Surrogate-model predictions

When Ge replacing an Al atom beside C at an Al site in wurtzite AlN is calculated with ML-HSE06 (remark: shallow levels aren't counted), the transition level for -2/-4 relative to the VBM is 5.3 eV.
We ran ML-estimated r2SCAN on interstitial Sb in the +3 charge state in WS2 (P63/mmc) (bulk 2H) and found that its rate-limiting migration barrier is 1.46 eV.
We ran estimated HSE06 on a vacancy of O next to interstitial Ni in m-HfO2 (remark: shallow levels aren't counted) and found that its E_C − ε(+2/+1) is 1.91 eV.
We ran ML-predicted HSE06 on a single I atom replacing Si directly beside Se occupying one Si site in 4H-SiC and found that its binding energy (positive if they attract) (I_Si(+1) + Se_Si(+1) → I_Si–Se_Si(+2)) is 0.22 eV.